# Output of a DFT surrogate

formula	symmetry	case	theory	remark	result
LiAg3Mg2Ge2S8	#81	-	ML-r²SCAN+rVV10	-	E_f -0.77 eV per atom
amorphous Ta56Si25Ba19 oxide	-	-	ML-DFT (r2SCAN)	a learned potential made the glass	static relative permittivity εr 13.1
SbClF2	#40	-	ML-HSEsol	-	optical permittivity ε_opt 3.01
Ni2BeSi	#225	Si_Ni–Ni_Si double antisite, charge: 0	ML-DFT (r2SCAN)	-	antisite pair formation energy (nearby sites) 2.17 eV